According to ML-r2SCAN+rVV10, Li<sub>2</sub>MgSiSe<sub>3</sub>S in P1, No. 1 has a shear elastic modulus of 15.8 GPa.

At the ML-r²SCAN level, Ga8Si in I4/mmm shows an electrical resistivity at 300 K of 8.7 μΩ cm.